Task: estimate the ML-DFT (r2SCAN) result for Al<sub>8</sub>Nb<sub>7</sub>O<sub>32</sub>Sb(20-1) (Cm).
Answer: surface formation energy 0.92 J/m2

Q: What does ML-DFT (r2SCAN) give for ZnGaPd2Au2 (P-6m2)?
A: The modulus of elasticity in shear is 30.1 GPa.

Q: What does ML-r²SCAN+rVV10 give for BeHgO<sub>2</sub> (P4<sub>2</sub>/mmc)?
A: The average LTC at 300 K excluding isotope scattering, from r2SCAN Boltzmann transport calculations is 14.5 W m⁻¹ K⁻¹.

Q: What does ML-DFT (r2SCAN) give for a dilute Sn solute in W (Pm-3n)?
A: The solution energy relative to the elemental solute is 1.64 eV.

Task: estimate the ML-DFT (r2SCAN) result for MgTi7Al8 (I4/mmm).
Answer: ħω_p 3.08 eV

Q: What does ML-DFT (r2SCAN) give for LaAg2Al5 (Immm)?
A: The estimated band gap is 0.00 eV.

Task: estimate the ML-DFT (r2SCAN) result for a LaV/amorphous HfO<sub>2</sub> stack, with 7 interfacial O atoms per nm² (remark: a learned potential made the glass).
Answer: unrelaxed W<sub>sep</sub> 3.17 J/m2

Q: What does ML-DFT (r2SCAN) give for Hf<sub>2</sub>Rh (I4/mcm)?
A: The bulk modulus B is 150 GPa.

Task: estimate the ML-r²SCAN+rVV10 result for C4H7ONICl (P-1).
Answer: heat of formation -0.28 eV/atom

Task: estimate the ML-DFT (r2SCAN) result for S<sub>2</sub>SnTe<sub>3</sub> (P-3).
Answer: estimated band gap 0.00 eV

Task: estimate the ML-DFT (r2SCAN) result for Er<sub>6</sub>FeGa<sub>2</sub> (P-62m) (remark: 4f levels left out).
Answer: estimated band gap 0.00 eV

Task: estimate the ML-r²SCAN+rVV10 result for I-43d Cu15Si4(110) on C2/m CuNbO3(110) (remark: this method failed a lab check).
Answer: W<sub>sep</sub> 1.34 J/m2

Q: What does ML-r²SCAN+rVV10 give for amorphous SiBaAlON (31.7 at.% Si, 6.3 at.% Ba, 1.6 at.% Al, 36.8 at.% O and 23.5 at.% N) (remark: a learned potential made the glass)?
A: The ΔE<sub>f</sub> is -2.26 eV/atom.

Task: estimate the ML-DFT (r2SCAN) result for Al<sub>8</sub>Cu<sub>3</sub>MnPt<sub>12</sub> (P4/mmm).
Answer: modulus of elasticity in shear 74 GPa

Task: estimate the ML-r²SCAN+rVV10 result for BaN<sub>2</sub>Th (P6<sub>3</sub>/mmc).
Answer: m<sub>h</sub>* 0.80 m0

Task: estimate the ML-r²SCAN with hybrid band edges result for the 4H-SiC/amorphous Ho<sub>0.9</sub>Ga<sub>0.1</sub>O<sub>1.5</sub> interface (remark: a learned potential made the glass; this method failed a lab check; 4f levels left out).
Answer: conduction band step from 4H-SiC to Ho<sub>0.9</sub>Ga<sub>0.1</sub>O<sub>1.5</sub> -0.18 eV